Li$_{8}$Si$_{3}$GeN$_{8}$ (211) (space group I422) by ML-r²SCAN => ionization potential (IP) 3.9 eV
Ce$_{2}$U$_{4}$GaAg$_{7}$S$_{14}$ (space group C2/m) by ML-r²SCAN => predicted band gap 0.1 eV
Mg$_{2}$GaMn$_{9}$N$_{12}$ (space group P$\bar{3}$m1) by ML-r²SCAN => predicted band gap 0.0 eV
Bi$_{4}$GeS$_{7}$ (space group P$\bar{3}$m1), (Bi_Ge + Ge_Bi) defect complex, charge: 0 by ML-r2SCAN+rVV10 => formation energy of a pair of neighbouring anti-site defects 0.0 eV
KMo$_{3}$S$_{3}$ (space group Amm2) by ML-r²SCAN => predicted band gap 0.0 eV
In$_{11}$Ge$_{2}$Se$_{17}$ (space group R$\bar{3}$) by ML-r²SCAN => predicted band gap 0.0 eV
2L-CrSBr by ML-r2SCAN+rVV10 (remark: this method failed a lab check) => ideal work of separation 0.24 J/m²
ML WSi$_{2}$N$_{4}$ supported on Rh(110) by ML-r2SCAN+rVV10 with HSE06 band edges (remark: this method failed a lab check) => n-type SBH 0.7 eV
La$_{2}$Zr$_{6}$Cu$_{4}$Ni$_{3}$Ge$_{4}$ (space group P1) by ML-r²SCAN => Drude plasma frequency 1.7 eV
largely disordered AlPt/a-Al$_{2}$O$_{3}$ stack by ML-r²SCAN (remark: a learned potential made the glass) => unrelaxed W$_{sep}$ 2.2 J/m²
non-crystalline Si$_{0.75}$Y$_{0.19}$Ta$_{0.06}$O$_{1.935}$ by an ML model of a learned potential => density 3.0 g/cc
Sr$_{4}$BaTe$_{5}$ (space group I4/mmm) by ML-HSE06 => high-frequency relative permittivity 5.3